Estimates, from a fitted model

For each compound: ML-estimated band gap E_g [eV]; ML-estimated static dielectric constant; ML-estimated formation enthalpy per atom [eV/atom]; ML-estimated modulus of compression [gigapascals]
Li2TeS0.08W0.92O6, 4.10 13.4 -2.0 49
Cr2FePbS5, 0.77 25.9 -0.74 66
GaTb4Al0.15Sb0.85S9, 2.29 17.2 -1.8 67
CsSnI2.98Br0.02, 1.31 28.5 -1.0 15
Ca0.95Sr0.05S, 4.48 9.9 -2.5 63
Fe2.31Ga0.1Al0.36O4, 2.31 18.1 -2.0 200
Hg2RbTe3, 1.03 14.7 -0.47 20
Rh1.2Sc0.8O3, 2.03 13.6 -2.2 220
ZrLa2Se5, 1.08 27.2 -2.0 69
I212121 BeSiAsP, 1.73 10.5 -0.38 100
TaCsGeS5, 1.86 21.8 -1.0 26
TaInSe4, 0.90 24.1 -0.73 37
KCu4As0.55Sb0.45S4, 1.83 12.3 -0.46 39
As2Ge0.95MgSn0.05, 1.47 12.3 -0.34 62
ScTm3S6, 2.13 16.6 -2.3 76
La3InGe0.5O0.1S6.9, 2.56 17.1 -1.9 60
SbTe0.98S0.02Se, 0.74 92 -0.15 31
Y2CSe3NF11, 4.44 7.1 -2.5 27
WZn2SeO7, 4.37 9.3 -1.7 49
CsZnI3, 4.00 6.8 -1.2 11
Cr0.7Sc0.3SbSe3, 0.59 38.3 -0.65 44
ZnLi2SiSe4, 3.08 8.0 -1.0 43
NiSbI, 1.11 13.4 -0.27 31
Li3NaS2, 4.29 8.6 -1.5 37
PdLi2I4, 1.53 7.0 -0.9 14
PdAgNdO3, 1.40 15.4 -1.8 120
Pc LiH3Se1.9Lu0.1O6, 5.04 7.6 -1.2 28
Pa-3 GePd2O6, 1.74 13.5 -0.9 210
CuBiSeCl0.15O0.85, 0.84 93 -0.70 76
Ca2Al2ZnIn4As8, 1.06 16.6 -0.58 57
Sn2Cd0.19Hg0.01B2S5.2, 2.13 17.9 -0.48 28
Cs0.95Rb0.05EuI3, 2.65 6.7 -1.8 14